Machine-learning estimates, not calculations

## Co2FeSi (111) on a Cr3C (010) substrate
ML-predicted r2SCAN+rVV10 results
interfacial work of separation: 6 J m-2

## SiC (110) [F-43m] on a CuAlS2 (110) substrate
ML-predicted r2SCAN+rVV10 results
interfacial work of separation: 1.7 J m-2